Machine-learning estimates, not calculations

formula; theory; remark; result
film of Sr₂Nb₂O₇(010) [Cmc2₁] on SiGe(110) [F4̄3m]; ML-estimated r2SCAN+rVV10; -; interface separation energy 1.22 J/m2
film of LaS(100) [Fm3̄m] on VIr₃(100) [Pm3̄m]; ML-estimated r2SCAN+rVV10; -; interface separation energy 2.68 J/m2
Zr(0001)/FeB-structured HfSi(210) stack; ML-estimated r2SCAN+rVV10; this method has passed no lab check, and failed one on pairs that react; work of interfacial separation per unit area 3.78 J/m2
film of WP₂(010) [Cmc2₁] on YN(100) [Fm3̄m]; ML-estimated r2SCAN+rVV10; this method failed a lab check: work of separation; interface separation energy 1.05 J/m2
Ti(0001)/N-terminated ε-Fe2N-structured Ta₂N(1̄21̄1) stack; ML-estimated r2SCAN+rVV10; this method has passed no lab check, and failed one on pairs that react; work of interfacial separation per unit area 4.72 J/m2
film of Ti₄O₅(101) [I4/m] on Ti₅Te₄(100) [I4/m]; ML-estimated r2SCAN+rVV10; -; interface separation energy 1.33 J/m2
film of TeO₂(101) [P4₁2₁2] on MgB₄(101) [Pnma]; ML-estimated r2SCAN+rVV10; -; interface separation energy 2.09 J/m2
film of ZrH₂(101) [I4/mmm] on Ta₂AlC(0001) [P6₃/mmc]; ML-estimated r2SCAN+rVV10; -; interface separation energy 3.44 J/m2
film of Cu(111) [Fm3̄m] on ThN(100) [Fm3̄m]; ML-estimated r2SCAN+rVV10; -; interface separation energy 2.37 J/m2
film of LaRh(010) [Cmcm] on GaAs(110) [F4̄3m]; ML-estimated r2SCAN+rVV10; this method failed a lab check: work of separation; interface separation energy 1.37 J/m2
film of NiSb(101̄0) [P6₃/mmc] on TiAl₃(001) [I4/mmm]; ML-estimated r2SCAN+rVV10; -; interface separation energy 2.28 J/m2
C2/m TaSb2(001) on Pmc21 AlInN2(100) [wurtzite (11-20)]; ML-estimated r2SCAN+rVV10; this method failed a lab check: work of separation; interface separation energy 2.54 J/m2